Estimates for ideal, clean interfaces

{"formula": "Pd(111)/MgPSe3(0001)", "xc": "ML-r2SCAN+rVV10", "remark": "this method failed a lab check: work of separation", "work of interfacial separation [J m⁻²]": 1.35}
{"formula": "R-3m Bi2Te3(0001) on I4/m CsAgO(110)", "xc": "ML-r2SCAN+rVV10", "work of interfacial separation [J m⁻²]": 0.29}
{"formula": "ZrSi(210) (FeB structure) covered by CuPd(110)", "xc": "ML-r2SCAN+rVV10", "remark": "this method has passed no lab check, and failed one on pairs that react", "work of separation (WoS) [J m⁻²]": 3.44}
{"formula": "Mo2C(110) (ζ-Fe2N structure) covered by TiAl(101)", "xc": "ML-r2SCAN+rVV10", "remark": "this method has passed no lab check, and failed one on pairs that react", "work of separation (WoS) [J m⁻²]": 3.87}
{"formula": "NiSb(0001)/Sc2Si2O7(110)", "xc": "ML-r2SCAN+rVV10", "remark": "this method failed a lab check: work of separation", "work of interfacial separation [J m⁻²]": 1.5}
{"formula": "Pm-3m NbIr3(100) on Pm-3m ScPt(110)", "xc": "ML-r2SCAN+rVV10", "work of interfacial separation [J m⁻²]": 4.22}
{"formula": "Pm-3m Cu3Au(111) on P6/mmm ThIr5(0001)", "xc": "ML-r2SCAN+rVV10", "work of interfacial separation [J m⁻²]": 4.14}
{"formula": "Sb2Te(0001)/Nb3Te(111)", "xc": "ML-r2SCAN+rVV10", "work of interfacial separation [J m⁻²]": 2.39}
{"formula": "CoSn2(100)/VB(001)", "xc": "ML-r2SCAN+rVV10", "work of interfacial separation [J m⁻²]": 2.5}
{"formula": "cubic PbTiO3(100)/SrSb2O6(10-12)", "xc": "ML-r2SCAN+rVV10", "work of interfacial separation [J m⁻²]": 1.49}
{"formula": "TaC(100)/CaWO4(001)", "xc": "ML-r2SCAN+rVV10", "remark": "this method failed a lab check: work of separation", "work of interfacial separation [J m⁻²]": 1.29}
{"formula": "MgB2(0001)/RbSmO2(10-14)", "xc": "ML-r2SCAN+rVV10", "remark": "this method failed a lab check: work of separation", "work of interfacial separation [J m⁻²]": 1.33}
{"formula": "Hf(10-10)/SiC(110) (F-43m)", "xc": "ML-r2SCAN+rVV10", "remark": "this method failed a lab check: work of separation", "work of interfacial separation [J m⁻²]": 4.51}
{"formula": "MnBi(10-10)/Ba3MgNb2O9(11-20)", "xc": "ML-r2SCAN+rVV10", "remark": "this method failed a lab check: work of separation", "work of interfacial separation [J m⁻²]": 0.75}
{"formula": "RuP2(101)/BaWO4(001)", "xc": "ML-r2SCAN+rVV10", "work of interfacial separation [J m⁻²]": 0.58}
{"formula": "ferroelectric orthorhombic ZrO2(210)/CaNb2O6(100)", "xc": "ML-r2SCAN+rVV10", "work of interfacial separation [J m⁻²]": 1.61}
{"formula": "Ti2C(110)/BaF2(110)", "xc": "ML-r2SCAN+rVV10", "remark": "this method failed a lab check: work of separation", "work of interfacial separation [J m⁻²]": 1.39}
{"formula": "P4/nmm InBi(001) on I41/amd Mo2N(001)", "xc": "ML-r2SCAN+rVV10", "work of interfacial separation [J m⁻²]": 1.64}
{"formula": "MgB2(10-11)/Ba2BiSbO6(11-20)", "xc": "ML-r2SCAN+rVV10", "remark": "this method failed a lab check: work of separation", "work of interfacial separation [J m⁻²]": 2.5}
{"formula": "CuAl(10-1)/Gd2BiO2(001)", "xc": "ML-r2SCAN+rVV10", "work of interfacial separation [J m⁻²]": 2.21}
{"formula": "CoSi2(110)/ScAs(100)", "xc": "ML-r2SCAN+rVV10", "work of interfacial separation [J m⁻²]": 1.77}
{"formula": "ZnSe(100)/BiInO3(110)", "xc": "ML-r2SCAN+rVV10", "work of interfacial separation [J m⁻²]": 0.84}
{"formula": "Cu3Au(110)/Ba2ZnBi2(010)", "xc": "ML-r2SCAN+rVV10", "remark": "this method failed a lab check: work of separation", "work of interfacial separation [J m⁻²]": 1.37}
{"formula": "Ir(100)/Ti2C(100)", "xc": "ML-r2SCAN+rVV10", "work of interfacial separation [J m⁻²]": 5.3}